According to ML-r2SCAN with HSE06 band edges, Al on the N site (Al(N)) in zinc-blende aluminum nitride (in the growth that favours it most) (remark: further charges may be stable) has an energy of defect formation with the Fermi level at the gap centre of 6.3 eV. According to ML-r2SCAN with HSE06 band edges, S vacancy in ZnGa2S4 [Fd-3m] (in the growth that favours it most) (remark: further charges may be stable) has an energy of defect formation with the Fermi level at the gap centre of 0.8 eV. At the ML-r2SCAN+rVV10 with HSE06 band edges level, Te on the Zn site (Te(Zn)) in ordered Hg0.75Zn0.25Te [I-42m] (in the growth that favours it most) (remark: further charges may be stable) shows an energy of defect formation with the Fermi level at the gap centre of 1.3 eV. According to an ML model of the study of a defect (r2SCAN+rVV10, against HSE06's band edges, with one trapped carrier's self-interaction removed), As on O's site in Ba5Sb2O2 [Ima2] (remark: further charges may be stable) has an energy of formation of the defect with the Fermi energy at the gap centre, in the growth limit that favours it of 1.2 eV. According to ML-r2SCAN with HSE06 band edges, a substitutional Mg impurity at the Al site (Mg(Al)) in Ca3Al2Si3O12 [Ia-3d] (in the growth that favours it most) (remark: further charges may be stable) has an energy of defect formation with the Fermi level at the gap centre of -0.5 eV. At the ML-r2SCAN+rVV10 with HSE06 band edges level, a S vacancy (V(S)) in Zn3BeS4 [I-42m] (in the growth that favours it most) (remark: further charges may be stable) shows an energy of defect formation with the Fermi level at the gap centre of 2.2 eV. According to ML-r2SCAN with HSE06 band edges, interstitial S in MgB2S4 [P21/c] (in the growth that favours it most) (remark: further charges may be stable) has an energy of defect formation with the Fermi level at the gap centre of 1.5 eV. According to ML-r2SCAN+rVV10 with HSE06 band edges, Zn on the Ca site (Zn(Ca)) in CaZnS2 [P3m1] (in the growth that favours it most) (remark: further charges may be stable) has an energy of defect formation with the Fermi level at the gap centre of 0.2 eV. According to an ML model of the study of a defect (r2SCAN, against HSE06's band edges), a substitutional C impurity at the N site (C(N)) in gallium(III) nitride [P63mc] (remark: further charges may be stable) has an energy of formation of the defect with the Fermi energy at the gap centre, in the growth limit that favours it of 2.0 eV. According to ML-r2SCAN+rVV10 with HSE06 band edges, a substitutional Al impurity at the Sn site (Al(Sn)) in tin(IV) sulfide [P-3m1] (in the growth that favours it most) (remark: further charges may be stable) has an energy of defect formation with the Fermi level at the gap centre of 0.8 eV. At the ML model of the study of a defect (r2SCAN+rVV10, against HSE06's band edges) level, Ca at an interstitial site (Ca(i)) in tetraarsenic triselenide [Pnma] (remark: further charges may be stable) shows an energy of formation of the defect with the Fermi energy at the gap centre, in the growth limit that favours it of 2.3 eV. According to an ML model of the study of a defect (r2SCAN, against HSE06's band edges), interstitial Ge in Bi2Si2O7 [C2/m] (remark: further charges may be stable) has an energy of formation of the defect with the Fermi energy at the gap centre, in the growth limit that favours it of 1.9 eV. According to an ML model of the study of a defect (r2SCAN, against HSE06's band edges), a substitutional Mn impurity at the Sn site (Mn(Sn)) in stannic oxide [P42/mnm] (remark: further charges may be stable) has an energy of formation of the defect with the Fermi energy at the gap centre, in the growth limit that favours it of 0.5 eV. According to ML-r2SCAN+rVV10 with HSE06 band edges, a substitutional Zr impurity at the Mg site (Zr(Mg)) in ordered Mg0.5Cd0.5Te [R3m] (in the growth that favours it most) (remark: further charges may be stable) has an energy of defect formation with the Fermi level at the gap centre of 1.5 eV. At the ML-r2SCAN with HSE06 band edges level, a substitutional Ru impurity at the Zn site (Ru(Zn)) in Ruddlesden-Popper K3Zn2F7 (in the growth that favours it most) (remark: further charges may be stable) shows an energy of defect formation with the Fermi level at the gap centre of 0.6 eV. At the ML-r2SCAN with HSE06 band edges level, As on Si's site in Ba2TiSi2O8 [P4bm] (in the growth that favours it most) (remark: further charges may be stable) shows an energy of defect formation with the Fermi level at the gap centre of 0.5 eV.